Surrogate-model predictions for possibly hypothetical materials (not simulated directly):

Fe4Pt5Bi (P4/mmm) / ML-DFT-r2SCAN / heat of formation with spin-orbit effects included -0.20 eV/atom